ML-r2SCAN+U shifted to the HSE06 gap predicts that Li5Zn4MnO10 [P-1, no. 2] has a direct absorption onset at α = 1 μm⁻¹ of 1.38 eV.